Neither calculated nor measured, every value below is a machine-learned model's estimate of what the named method would find. Some random noise has been added.

Evaluating the pair stabilization energy (energy saved by combining two neutral defects into a neutral complex) for an extra Na atom between lattice sites adjacent to Mn occupying one Si site in silicon with ML-predicted HSE06 gives 1.4 eV.
At the ML-predicted HSE06 level, the pairing energy (isolated neutral defects minus neutral pair, positive if bound) for a vacancy and substitutional Fe on the Ge site side by side in germanium is 1.8 eV.
System: C at an interstitial site at the boundary between Si(001) and a film of Zr3In (relaxed from COD 1539279) (remark: an idealized interface); functional: ML-predicted r2SCAN; segregation energy: -3.35 eV.
ML-predicted HSE06 | the nearest-neighbour configuration of interstitial Pd and one Ni atom in place of a host Ge atom in germanium (remark: all defects neutral) | defect-defect binding energy | about 1.6 eV
